{"formula": "orthorhombic YPt2Al", "sg": "Cmcm, no. 63", "xc": "ML-DFT-r2SCAN", "absorptive part of the interband relative permittivity at 0.75 eV": 41}
{"formula": "orthorhombic Ca4Zn5", "sg": "Immm, no. 71", "xc": "ML-DFT-r2SCAN", "absorptive part of the interband relative permittivity at 0.75 eV": 47}
{"formula": "tetragonal HfAuIn2", "sg": "P4/mmm, no. 123", "xc": "ML-DFT-r2SCAN", "absorptive part of the interband relative permittivity at 0.75 eV": 22}
{"formula": "trigonal YMn2C2", "sg": "P-3m1, no. 164", "xc": "ML-DFT-r2SCAN", "absorptive part of the interband relative permittivity at 0.75 eV": 28}
{"formula": "orthorhombic LuNb4S6", "sg": "Amm2, no. 38", "xc": "ML-DFT-r2SCAN", "absorptive part of the interband relative permittivity at 0.75 eV": 4.2}
{"formula": "La3Pt2ReTl3", "sg": "P-62m", "xc": "ML-DFT-r2SCAN", "absorptive part of the interband relative permittivity at 0.75 eV": 42}
{"formula": "monoclinic Ca2Ni2Ga", "sg": "C2/c, no. 15", "xc": "ML-DFT-r2SCAN", "absorptive part of the interband relative permittivity at 0.75 eV": 51}
{"formula": "tetragonal TiTaNiRu", "sg": "P4mm, no. 99", "xc": "ML-DFT-r2SCAN", "absorptive part of the interband relative permittivity at 0.75 eV": 44}
{"formula": "Ti4Hg2N", "sg": "Fd-3m", "xc": "ML-DFT-r2SCAN", "absorptive part of the interband relative permittivity at 0.75 eV": 42}
{"formula": "orthorhombic ZnMnSnSe4", "sg": "Imma, no. 74", "xc": "ML-DFT-r2SCAN", "absorptive part of the interband relative permittivity at 0.75 eV": 2.6}
{"formula": "hexagonal LaGa2", "sg": "P6/mmm, no. 191", "xc": "ML-DFT-r2SCAN", "absorptive part of the interband relative permittivity at 0.75 eV": 9}
{"formula": "cubic Sc3Mg4Al", "sg": "Im-3m, no. 229", "xc": "ML-DFT-r2SCAN", "absorptive part of the interband relative permittivity at 0.75 eV": 35}
{"formula": "hexagonal LaIr3Al2", "sg": "P6/mmm, no. 191", "xc": "ML-DFT-r2SCAN", "absorptive part of the interband relative permittivity at 0.75 eV": 42}
{"formula": "cubic Pt6CuPb", "sg": "Fm-3m, no. 225", "xc": "ML-r²SCAN+rVV10", "absorptive part of the interband relative permittivity at 0.75 eV": 61}
{"formula": "cubic HfNi4Al", "sg": "F-43m, no. 216", "xc": "ML-DFT-r2SCAN", "absorptive part of the interband relative permittivity at 0.75 eV": 65}
{"formula": "orthorhombic Sc6Pt5Ag", "sg": "Immm, no. 71", "xc": "ML-DFT-r2SCAN", "absorptive part of the interband relative permittivity at 0.75 eV": 26}
{"formula": "Y2NiPtGa4", "sg": "Amm2", "xc": "ML-DFT-r2SCAN", "absorptive part of the interband relative permittivity at 0.75 eV": 25}
{"formula": "orthorhombic Mg5Ag6Ga", "sg": "Immm, no. 71", "xc": "ML-DFT-r2SCAN", "absorptive part of the interband relative permittivity at 0.75 eV": 30}
{"formula": "orthorhombic Pd5Ga2Ge", "sg": "Pbam, no. 55", "xc": "ML-DFT-r2SCAN", "absorptive part of the interband relative permittivity at 0.75 eV": 51}
{"formula": "tetragonal Pd12Bi3Sb", "sg": "P4/mmm, no. 123", "xc": "ML-DFT-r2SCAN", "absorptive part of the interband relative permittivity at 0.75 eV": 23}
{"formula": "monoclinic Hf4Ir3Pd", "sg": "Pm, no. 6", "xc": "ML-DFT-r2SCAN", "absorptive part of the interband relative permittivity at 0.75 eV": 42}
{"formula": "monoclinic YCu2GeSe4", "sg": "Cm, no. 8", "xc": "ML-DFT-r2SCAN", "absorptive part of the interband relative permittivity at 0.75 eV": 5}
{"formula": "Zn5Al5Bi", "sg": "P-6m2", "xc": "ML-DFT-r2SCAN", "absorptive part of the interband relative permittivity at 0.75 eV": 138}
{"formula": "monoclinic La9Nd3Dy4O8", "sg": "P21/m, no. 11", "xc": "ML-DFT-r2SCAN", "absorptive part of the interband relative permittivity at 0.75 eV": 45}